Surrogate-model predictions

Formula	Space group	System	Theory	Remark	Result
wurtzite BeO	P63mc	interstitial K next to interstitial O	estimated hybrid DFT (HSE06)	-	pair binding energy (Fermi level in the middle of the gap, isolated defects minus complex) 0.87 eV
alpha-GaN	-	copper substituting for gallium next to germanium substituting for gallium	ML-predicted hybrid DFT (HSE06)	shallow levels aren't counted	(+/0) charge transition level above the VBM 0.28 eV
3C-SiC	F4̄3m	silver substituting for carbon next to aluminum substituting for carbon	surrogate hybrid DFT (HSE06)	shallow levels aren't counted	(+/0) charge transition level above the VBM 0.81 eV
α-Al₂O₃	R3̄c	sodium substituting for aluminum next to niobium substituting for aluminum	ML-hybrid DFT (HSE06)	shallow levels aren't counted	(2-/3-) charge transition level below the CBM 0.26 eV
wurtzite AlN	-	indium substituting for aluminum next to antimony substituting for aluminum	surrogate hybrid DFT (HSE06)	shallow levels aren't counted	(-/2-) charge transition level above the VBM 5.35 eV
ZrO2	P42/nmc	As migration by the interstitial mechanism, tetragonal, charge +1	ML-DFT (r2SCAN)	-	migration barrier 1.37 eV
2H-WSe₂	-	iron interstitial defect next to a hydrogen interstitial defect	ML-estimated hybrid DFT (HSE06)	shallow levels aren't counted	(2+/+) charge transition level below the CBM 1.03 eV
CuAu-I ordered InGaAs₂	P4̄m2	chlorine substituting for arsenic next to silicon substituting for indium, ordered alloy structure	ML-estimated hybrid DFT (HSE06)	-	pair binding energy ((Cl_{As}–Si_{In})•• formed from Cl_{As}• + Si_{In}•, isolated defects minus complex) -0.23 eV
m-HfO₂	-	barium substituting for hafnium next to a hafnium-site vacancy	ML-predicted hybrid DFT (HSE06)	-	pair binding energy ((Ba_{Hf}–V_{Hf})′′ formed from Ba_{Hf}′′ + V_{Hf}×, isolated defects minus complex) 2.23 eV
cubic diamond (C)	-	substitutional sulfur atom next to a cobalt interstitial defect	estimated hybrid DFT (HSE06)	-	pair binding energy (neutral defects, isolated defects minus complex) 2.08 eV
bixbyite In2O3	Ia-3	Ga on In's site next to P on O's site	ML-predicted hybrid DFT (HSE06)	shallow levels aren't counted	(5+/3+) charge transition level above the VBM 1.31 eV
hexagonal BN	-	arsenic substituting for boron next to carbon substituting for nitrogen	surrogate hybrid DFT (HSE06)	-	pair binding energy (neutral defects, isolated defects minus complex) 2.63 eV